{"compound": "Mn4BiAs2", "space_group": "P63/mmc, No. 194", "method": "ML-r²SCAN, quasi-harmonic to first order", "r²SCAN orientation-averaged coefficient of linear thermal expansion at 300 K [ppm/K]": 17}
{"compound": "Sr2Ca2P2O", "space_group": "I4/mmm, No. 139", "system": "(001) face", "method": "ML-r2SCAN", "IP [eV]": 2.8}
{"compound": "TeSi4O10", "space_group": "P-1, No. 2", "method": "ML-r2SCAN", "G [GPa]": 31}
{"compound": "Pbca HfO2(001)/Immm CsO(010) stack", "method": "ML-r²SCAN+rVV10 with HSE06 band edges", "barrier height for holes going from HfO2 to CsO [eV]": -3.3}